Machine-learning estimates, not calculations

According to ML-predicted r²SCAN, diffusion of the I_As-V_As complex in GaAs (charge state -1) has a migration barrier of 3.11 eV.

According to ML-predicted HSE06, substitutional Bi on the Si site paired with substitutional vanadium on the Si site in 4H-SiC has an E_bind for Fermi energy at the valence band edge (positive = bound) of -0.23 eV.

According to ML-predicted HSE06, substitutional Mg on the Zr site paired with a Co interstitial defect in monoclinic ZrO2 (space group P21/c) has an E_bind for (Mg_Zr–Co_i)′ formed from Mg_Zr′′ + Co_i• (positive = bound) of 1.01 eV.

At the ML-predicted HSE06 level, substitutional C on the La site paired with interstitial O in hexagonal La2O3 shows an E_bind for neutral pair from neutral constituents (positive = bound) of 2.8 eV.

According to estimated HSE06, K on W's site next to O on Se's site in 2H-WSe2 (space group P63/mmc) has an E_bind for (K_W–O_Se)′′ formed from K_W′′ + O_Se× (positive = bound) of 1.31 eV.

At the ML-predicted HSE06 level, substitutional Fe on the Al site paired with substitutional La on the Al site in α-Al2O3 (space group R-3c) shows an E_bind for (Fe_Al–La_Al)••• formed from Fe_Al•• + La_Al• (positive = bound) of -0.14 eV.

At the ML-predicted r²SCAN level, interstitial Hf (Hf_i) diffusion in CdTe (charge state +3) shows a migration barrier of 1.38 eV.

At the ML-r²SCAN level, interstitial Ta (Ta_i) diffusion in bixbyite In2O3 (charge state +4) shows a migration barrier of 1.81 eV.

According to ML-estimated HSE06, S on O's site next to interstitial Na in monoclinic HfO2 (space group P21/c) (remark: shallow levels aren't counted) has an E_c − ε(+/0) of 0.39 eV.

At the ML-HSE06 level, substitutional Fe on the Ga site paired with substitutional Mo on the Ga site in monoclinic Ga2O3 (remark: shallow levels aren't counted) shows an ε(+/0) − E_v of 3.05 eV.

According to ML-predicted HSE06, Mg on Al's site next to Mo on Al's site in wurtzite AlN (space group P63mc) has an E_bind for (Mg_Al–Mo_Al)•• formed from Mg_Al′ + Mo_Al••• (positive = bound) of 1.47 eV.

According to ML-r²SCAN, Co migration by the interstitial mechanism in GaP (space group F-43m) (zinc-blende, charge +1) has a migration barrier of 0.65 eV.

According to ML-r²SCAN, N migration by the interstitial mechanism in BeO (space group P63mc) (wurtzite, charge 0) has a migration barrier of 1.72 eV.

According to ML-estimated HSE06, substitutional Hf on the Si site paired with substitutional In on the Si site in beta-Si3N4 (remark: shallow levels aren't counted) has an ε(2−/3−) − E_v of 5.33 eV.

At the surrogate HSE06 level, substitutional C on the N site paired with a Cl interstitial defect in GaN shows an E_bind for (C_N–Cl_i)•••• formed from C_N••• + Cl_i• (positive = bound) of 0.95 eV.

According to ML-HSE06, Ga on Hf's site next to Na on Zr's site in HfZrO4 (space group Pc) (an ordered alloy) (remark: shallow levels aren't counted) has an E_c − ε(0/−) of 4.55 eV.